Rough figures, taken from calculations and perturbed at random.

In approximate HSE06, the binding energy Eb (energy cost of separating the pair) for neutral pair from neutral constituents associated with a vacancy of Si next to interstitial O in zinc-blende SiGe (F-43m, an ordered alloy) (remark: v_Si–O_i(0) can rearrange into a lower defect) is about 0.9 eV.
The predicted (0/2-) charge transition level above the VBM for the (N_O + Na_i) complex in quartz (SiO2) (P3221) (remark: the host may rearrange around N_O–Na_i(-2); some electrons of N_O–Na_i(-2) may be the host's own), using approximate HSE06, is 7.24 eV.
In the case of the H interstitial at the interface between Si0.75Ge0.25 and the Si(001) substrate (0.84×10¹⁴ per cm²) (remark: the alloy is an ordered stand-in), the solute segregation energy ΔE_seg referenced to a bulk-like site in Si from approximate r2SCAN is -0.06 eV.
Going by approximate r2SCAN, the GB segregation free energy for Ir dissolved in Co (hcp) at 750 K should be -0.19 eV.
In the case of diffusion of the Be_Mg-V_Mg complex in MgO (2- charge state), the three-dimensional migration energy from approximate HSE06 is about 2.08 eV.
For a system consisting of PdGe/InAlAs2(001) (remark: this method failed a lab check: a barrier's change between two contacts on one III–V crystal; this method failed a lab check: a barrier's change between two nitrides or other such compounds on Si or Ge), the approximate r2SCAN with HSE06 band edges Schottky barrier height for holes is 0.74 eV.
This section concerns the Br interstitial at the interface between GaAs and the Ge(110) substrate (1.46×10¹⁴ per cm²) (remark: another sort of site lies lower), whose solute segregation energy ΔE_seg referenced to a bulk-like site in Ge in approximate r2SCAN is -0.34 eV.
Note on the In-for-Si substitution in layer 4 of a-Ni0.50(Si,Ge)0.50/Si0.5Ge0.5 interface sample 3 (site 2, NN: 2 Ge + 2 Si): electron barrier height shift with approximate r2SCAN (VASP, relaxed, spin orbit: False) is 0.4 eV.
This section concerns diffusion of the Te_Si-V_Si complex in 3C-SiC (F-43m, neutral charge state) (remark: r2SCAN's barrier changed by +0.47 eV from the smaller supercell to the larger, so it may not be converged in the cell's size; The program warned of excitonic_instability at the lowest form or on the highest hop, so an electronic state may not be the lowest; At the highest saddle the closed shell isn't the lowest electronic state), whose highest saddle-point energy for solute jumps in approximate HSE06 is 4.69 eV.
As for C on N's site next to a vacancy of Al in wurtzite AlN (P63mc) (remark: C_N–v_Al can rearrange into a lower defect), the (2-/3-) charge transition level above the VBM with approximate PBE0 comes out at 3.2 eV.
We consider lithium hopping between interstitial positions in bixbyite In2O3 (Ia-3, 1+ charge state), for which the approximate HSE06 three-dimensional migration energy is about 0.40 eV.
When the (N_C + H_i) complex in C (Fd-3m) is treated with approximate HSE06, the binding energy Eb (energy cost of separating the pair) for neutral pair from neutral constituents is 3.64 eV.
